| compound | symmetry | method | remark | result |
|---|---|---|---|---|
| (10-11) Mo4LiN5 surface | R3m, #160 | ML-PBEsol | - | γ_surf 2.44 J/m² |
| monolayer Bi2Se3 on PdBi2 | - | ML-r²SCAN+rVV10 with HSE06 band edges | this method failed a lab check | Schottky barrier height for electrons -0.83 eV |
| (0001) Ru2TiP3 surface | R-3m, #166 | an ML model of the study of adsorption in HSE06 (starting from r²SCAN's structures) | - | HSE06-calculated hydrogen adsorption energy ΔE_H -0.36 eV |
| Ti2Cu3/AlGaSb2(110) Schottky contact | - | ML-r²SCAN | - | interfacial energy 0.25 J/m² |